According to ML-r2SCAN, the (101) surface of YCrSe3 in Pnma (from the bulk band edges) has an ionization potential of 5.46 eV.

At the ML-r2SCAN level, La2O4(310) in C2/m (from the bulk band edges) shows an ionization potential of 5.22 eV.

According to ML-r²SCAN+rVV10, Al3CuAs2Te2(112) in P-4m2 (from the bulk band edges) has an ionization potential of 4.94 eV.

According to ML-HSE06, the (110) surface of BaTeS3 in Pna21 (from the bulk band edges) has an ionization potential of 5.15 eV.

At the ML-r²SCAN+rVV10 level, AuKI3(001) in I4/mmm (from the bulk band edges) shows an ionization potential of 5.41 eV.

According to ML-HSE06, the (001) surface of Ba4TiZn3O9 in P4322 (from the bulk band edges) has an ionization potential of 3.88 eV.

According to ML-r²SCAN+rVV10, the (001) surface of InBO3 in Cmcm (from the bulk band edges) has an ionization potential of 6.88 eV.

According to ML-HSE06, the (0001) surface of NaNiFeF6 in P-31c (from the bulk band edges) has an ionization potential of 7.91 eV.

At the ML-r2SCAN level, LuVS4(100) in I4_1md (from the bulk band edges) shows an ionization potential of 6.08 eV.

According to ML-r2SCAN, GdSc9P3RuO25(110) in Imm2 (from the bulk band edges) has an ionization potential of 5.68 eV.

According to ML-HSE06, C6H4I3KNb2O3(010) in P2_1/m (from the bulk band edges) has an ionization potential of 5.18 eV.

At the ML-r²SCAN+U+rVV10 level, MnOHI(101) in Pnma (from the bulk band edges) shows an ionization potential of 5.98 eV.

At the ML-r2SCAN level, the (010) surface of C6H6CuN5 in Pmmn (from the bulk band edges) shows an ionization potential of 4.99 eV.

According to ML-r2SCAN, the (0001) surface of KAc2SbTe2 in P-3m1 (from the bulk band edges) has an ionization potential of 2.11 eV.

At the ML-HSE06 level, the (101) surface of SnF2 in P41212 (from the bulk band edges) shows an ionization potential of 6.49 eV.

According to ML-HSE06, CuIn3Na11KO11(001) in I4mm (from the bulk band edges) has an ionization potential of 3.38 eV.